Machine-learning estimates, not calculations

Formula; Theory; Remark; Work of separation per unit area [J/m^2]
RbMnF3(100) [Pm-3m] on a Ba2MgWO6(100) [Fm-3m] substrate; ML-predicted r2SCAN+rVV10; -; 2.1
Fm-3m Pt(111) on I4/mmm Sr2TiO4(110); ML-predicted r2SCAN+rVV10; this method failed a lab check: work of separation; 1.3
NiSi2(111) [Fm-3m] on a HoMg(100) [Pm-3m] substrate; ML-predicted r2SCAN+rVV10; -; 3.1
LaBi(100) [Fm-3m] on a GaN(110) [F-43m] substrate; ML-predicted r2SCAN+rVV10; this method failed a lab check: work of separation; 1.7
Ba3SnO(111) [Pm-3m] on a SrMg2N2(0001) [P-3m1] substrate; ML-predicted r2SCAN+rVV10; this method failed a lab check: work of separation; 0.9
PdTe(0001) [P6_3/mmc] on a Mo3Te4(01-12) [R-3] substrate; ML-predicted r2SCAN+rVV10; -; 1.1
Zr2InN(0001) [P6_3/mmc] on a NbIr(110) [P4/mmm] substrate; ML-predicted r2SCAN+rVV10; -; 5
Pt2Si3(0001) [P6_3/mmc] on an In(110) [I4/mmm] substrate; ML-predicted r2SCAN+rVV10; -; 1.9
P63/mmc TaS2(0001) on P63mc ZnO(11-20); ML-predicted r2SCAN+rVV10; this method failed a lab check: work of separation; 0.5
Rh2P(100) [Fm-3m] on a Cu3TaSe4(100) [P-43m] substrate; ML-predicted r2SCAN+rVV10; this method failed a lab check: work of separation; 1.9
P-3m1 PtSe2(0001) on R-3m B(10-11); ML-predicted r2SCAN+rVV10; this method failed a lab check: work of separation; 1.7
ZnSiO3(100) [C2/c] on an InSe(0001) [R3m] substrate; ML-predicted r2SCAN+rVV10; -; 0.4